Estimates for ideal, clean interfaces

1. cubic CdSe(110)/Cu2GeS3(010) junction: ML-estimated r2SCAN+rVV10 work of interfacial separation 0.39 J/m²